Estimates, from a fitted model

For each compound: ML-estimated volume per atom V₀ [Å³]; ML-estimated modulus of rigidity [gigapascals]; ML-estimated highest phonon frequency [cm⁻¹]; ML-estimated enthalpy of formation from the elements [eV/at.]
La3RuCl3 | 28.7 18.2 280 -1.80
Cu2TeS3 | 19.85 22.5 370 -0.19
BrCu3FNiO6 | 13.26 28.5 790 -0.76
La2Zr1.9Ce0.1O7 | 14.25 83 740 -3.87
MnSnRu | 16.68 56 240 -0.15
Lu3Mn3Y2Si | 22.5 37.6 300 -0.34
Hf6Cd6Hg2Ru9 | 17.57 64 240 -0.33
AuIS3 | 27.3 8.3 490 0.01
Ce0.3Y0.7Mg | 28.2 22.8 230 -0.13
CsB(CP)4 (I4_1/a) | 23.7 7.7 2000 0.28
Ca0.46La0.1549Pr0.0047F2.54 | 15.90 12.1 650 -2.71
LaRhBSi | 17.25 59 660 -0.83
Na2Cd7As4Cl6 | 25.5 13.7 270 -0.87
Eu2Ge2O7 | 13.47 51 850 -2.72
K9Mg6C8O24F5 | 12.80 30.3 1500 -2.40
Sr2LaInO6 | 15.18 54 650 -2.85
NaLaSnS4 | 25.3 16.4 360 -1.44
SbP | 23.9 28.2 310 -0.04
Cs2MnO2 | 23.4 13.0 510 -1.65
silicon monotelluride (SiTe) | 26.9 18.9 360 -0.15
Cs4Si23 | 21.3 47.6 490 -0.08
YNiO | 14.20 60 450 -2.04
SrRu2 | 19.21 34.9 260 0.11
KGa2Ir3 | 17.63 64 280 -0.27
LaInAu2 | 22.7 22.5 140 -0.71
Ba2LuSbO6 | 14.60 90 770 -3.04
NaMnFeS4 | 20.7 14.9 420 -0.80
Y6TiI10 (P-1) | 36.5 11.2 240 -1.41
C2H6Mg | 9.27 13.3 3200 -0.16
Ba2AlF7 (Pnma) | 15.12 27.3 620 -4.14
ScNiP0.1Si0.9 | 14.74 79 400 -0.91
SiCdTl2Se4 | 27.1 12.4 420 -0.53